Machine-learning estimates, not calculations

We ran ML-predicted r²SCAN+rVV10 on Pd$_{16}$S$_7$ (110) [I$\bar{4}$3m] on top of Mg$_2$Ge (110) [Fm$\bar{3}$m] (remark: this method failed a lab check: work of separation) and found that its work per unit area to separate the interface into two free surfaces is 2.61 J m-2.

When WC (10$\bar{1}$0) [P$\bar{6}$m2] on top of Ni$_3$Se$_2$ (10$\bar{1}$1) [R32] is calculated with ML-predicted r²SCAN+rVV10, the work per unit area to separate the interface into two free surfaces is 2.15 J m-2.

We ran ML-predicted r²SCAN+rVV10 on K (110) [Im$\bar{3}$m] on top of Nb$_3$Ge (111) [Pm$\bar{3}$n] and found that its work per unit area to separate the interface into two free surfaces is 0.87 J m-2.

We ran ML-predicted r²SCAN+rVV10 on SrMg$_2$N$_2$ (10$\bar{1}$1) [P$\bar{3}$m1] on top of Si (100) [Fd$\bar{3}$m] and found that its work per unit area to separate the interface into two free surfaces is 1.27 J m-2.

When the interface between CuPd (110) and Sn-terminated Ti$_2$SnC (0001) is calculated with ML-predicted r²SCAN+rVV10 (remark: this method has passed no lab check, and failed one on pairs that react), the reversible work per unit area to separate the interface into two free surfaces is 2.98 J m-2.

When ThTe (110) [Pm$\bar{3}$m] on top of V$_6$Si$_5$ (011) [Ibam] is calculated with ML-predicted r²SCAN+rVV10, the work per unit area to separate the interface into two free surfaces is 2.19 J m-2.

When Si$_3$N$_4$ (11$\bar{2}$0) [P6$_3$/m] on top of TiO$_2$ (100) [P4$_2$/mnm] is calculated with ML-predicted r²SCAN+rVV10, the work per unit area to separate the interface into two free surfaces is 1.96 J m-2.

When Co$_2$FeSi (111) [Fm$\bar{3}$m] on top of BAs (111)B [F$\bar{4}$3m] is calculated with ML-predicted r²SCAN+rVV10 (remark: this method failed a lab check: work of separation), the work per unit area to separate the interface into two free surfaces is 3.08 J m-2.

We ran ML-predicted r²SCAN+rVV10 on SrMg (100) [Pm$\bar{3}$m] on top of Tc (0001) [P6$_3$/mmc] and found that its work per unit area to separate the interface into two free surfaces is 2.43 J m-2.

We ran ML-predicted r²SCAN+rVV10 on P6/mmm YB2(10-11) on P42/nmc ZrO2(001) (remark: this method failed a lab check: work of separation) and found that its work per unit area to separate the interface into two free surfaces is 1.66 J m-2.

We ran ML-predicted r²SCAN+rVV10 on LiBr (100) [Fm$\bar{3}$m] on top of Gd$_3$NbO$_7$ (010) [Cmcm] and found that its work per unit area to separate the interface into two free surfaces is 0.67 J m-2.

We ran ML-predicted r²SCAN+rVV10 on YbIn (111) [Pm$\bar{3}$m] on top of NaScO$_2$ (10$\bar{1}$4) [R$\bar{3}$m] (remark: this method failed a lab check: work of separation) and found that its work per unit area to separate the interface into two free surfaces is 0.79 J m-2.

We ran ML-predicted r²SCAN+rVV10 on RbTmS$_2$ (0001) [R$\bar{3}$m] on top of RbHoS$_2$ (0001) [R$\bar{3}$m] and found that its work per unit area to separate the interface into two free surfaces is 1.29 J m-2.

When ZrB$_{12}$ (111) [Fm$\bar{3}$m] on top of CoSn (20$\bar{2}$1) [P6/mmm] is calculated with ML-predicted r²SCAN+rVV10, the work per unit area to separate the interface into two free surfaces is 3.44 J m-2.

When MnPt (001) [P4/mmm] on top of NiSb (10$\bar{1}$0) [P6$_3$/mmc] is calculated with ML-predicted r²SCAN+rVV10, the work per unit area to separate the interface into two free surfaces is 2.57 J m-2.

When CuCl (100) [F$\bar{4}$3m] on top of HfZrO$_4$ (001) [P$\bar{1}$] [baddeleyite (001)] is calculated with ML-predicted r²SCAN+rVV10, the work per unit area to separate the interface into two free surfaces is 0.93 J m-2.

We ran ML-predicted r²SCAN+rVV10 on LaGa$_2$ (10$\bar{1}$1) [P6/mmm] on top of Fe$_3$Si (100) [Fm$\bar{3}$m] and found that its work per unit area to separate the interface into two free surfaces is 2.85 J m-2.

When I4/mmm Pt2Si(112) on I41md TaP(001) is calculated with ML-predicted r²SCAN+rVV10, the work per unit area to separate the interface into two free surfaces is 4.31 J m-2.

When CaO$_2$ (001) [I4/mmm] on top of BiVO$_4$ (010) [C2/c] is calculated with ML-predicted r²SCAN+rVV10, the work per unit area to separate the interface into two free surfaces is 0.61 J m-2.

When TaRu (110) [P4/mmm] on top of AlSb (100) [F$\bar{4}$3m] is calculated with ML-predicted r²SCAN+rVV10 (remark: this method failed a lab check: work of separation), the work per unit area to separate the interface into two free surfaces is 2.27 J m-2.

We ran ML-predicted r²SCAN+rVV10 on Pn-3m Ag2O(100) on P42/mnm SnO2(110) and found that its work per unit area to separate the interface into two free surfaces is 1.42 J m-2.

When I41md NbP(103) on Imm2 SrSi6N8(010) is calculated with ML-predicted r²SCAN+rVV10 (remark: this method failed a lab check: work of separation), the work per unit area to separate the interface into two free surfaces is 1.55 J m-2.

We ran ML-predicted r²SCAN+rVV10 on Ru(0001) on MoB2(10−14) (rhombohedral MoB2 structure) (remark: this method has passed no lab check, and failed one on pairs that react) and found that its reversible work per unit area to separate the interface into two free surfaces is 4.28 J m-2.

When NiMnSb (110) [F$\bar{4}$3m] on top of Bi$_3$Se$_4$ (0001) [R$\bar{3}$m] is calculated with ML-predicted r²SCAN+rVV10, the work per unit area to separate the interface into two free surfaces is 1.19 J m-2.